Predictions of a model fitted to DFT for known or invented materials (not first-principles results).

At the ML-r2SCAN with HSE06's shift level, non-crystalline Si–Te–Se (9 at.% Si, 54 at.% Te and 37 at.% Se) (remark: a learned potential made the glass; this method failed a lab check) shows a predicted Tauc-plot optical bandgap of 0.75 eV.

According to ML-r2SCAN with HSE06's shift, non-crystalline Bi–Sb–Se (6 at.% Bi, 32 at.% Sb and 62 at.% Se) (remark: a learned potential made the glass; this method failed a lab check) has a predicted Tauc-plot optical bandgap of 1.34 eV.

According to ML-r2SCAN with HSE06's shift, non-crystalline SiAlHfOx (Si:Al:Hf = 43:29:28) (remark: a learned potential made the glass; this method failed a lab check) has a predicted Tauc-plot optical bandgap of 6.09 eV.

According to ML-r2SCAN with HSE06's shift, non-crystalline LaTaBiHfOx (La:Ta:Bi:Hf = 55:23:12:10) (remark: a learned potential made the glass; this method failed a lab check) has a predicted Tauc-plot optical bandgap of 4.34 eV.

At the ML-r2SCAN with HSE06's shift level, non-crystalline Ge–Si–Te–S (42 at.% Ge, 8 at.% Si, 28 at.% Te and 22 at.% S) (remark: a learned potential made the glass; this method failed a lab check) shows a predicted Tauc-plot optical bandgap of 0.62 eV.

At the ML-r2SCAN with HSE06's shift level, non-crystalline Ge–As–S (22 at.% Ge, 47 at.% As and 31 at.% S) (remark: a learned potential made the glass; this method failed a lab check) shows a predicted Tauc-plot optical bandgap of 1.14 eV.

According to ML-r2SCAN with HSE06's shift, non-crystalline Zr–Si–Te–Se (8 at.% Zr, 9 at.% Si, 77 at.% Te and 6 at.% Se) (remark: a learned potential made the glass; this method failed a lab check) has a predicted Tauc-plot optical bandgap of 0.75 eV.

According to ML-r2SCAN with HSE06's shift, amorphous Co89La11 oxide (remark: a learned potential made the glass; this method failed a lab check) has a predicted Tauc-plot optical bandgap of 3.73 eV.